Estimates, from a fitted model

# ML-estimated band gap energy [eV]; ML-estimated incompressibility [GPa]; ML-estimated volume per atom [Å³]
Ba₃Br₀.₉₂O₀.₀₆Sb₀.₇V₀.₃: 0.53, 24.3, 40
potassium metagermanate: 4.8, 47.4, 17.2
Al₀.₄₅Cd₀.₅₅Sb₀.₆Te₀.₄: 1.6, 50, 31
ZnBa2Se4: 1.8, 37.9, 29
Cu₀.₅₅Ag₀.₄InTe₁.₈S₀.₂: 0.9, 42.0, 30
Cs₀.₁In₁.₉FeSe₄: 1.2, 32.7, 27
HgReLiBa₂O₇: 2.6, 81, 14.8
MgTi₀.₃Ge₀.₇O₃ (space group R-3, no. 148): 3.9, 158, 10.1
Hf₀.₂Ti₀.₈Se₂: 0.09, 40.0, 22
MgBa₂Te₃: 2.6, 32.6, 37
Ca10Ge16B5.92Bi0.08O51: 5.4, 113, 11.9
Ga₂Zn₂La₆Rb₂S₁₅: 3.0, 50, 24
PrRbGeSe₄: 2.3, 21.7, 30
LiSrSF: 4.8, 55, 17.5
Li₀.₈Zn₀.₂Ge₁.₉Al₀.₁N₃: 3.7, 145, 11.4
HfH₅C₂AsO₃: 3.5, 21.7, 11.7
trititanium tetranitride: 0.9, 252, 9.6
IrGd₆O₁₁: 1.5, 152, 13.7
Nd₂KI₅ (space group P2₁/c, no. 14): 1.0, 16.5, 40
PdSnZnAg₂S₅: 1.5, 53, 22
PbPTe₃: 0.79, 28.2, 31
LiTbI₄O₁₂: 4.3, 37.4, 14.9
Cd₀.₉₅Ca₀.₀₅SiO₃: 4.9, 123, 12.0
NbHSe₂O₇: 3.7, 32.2, 13.5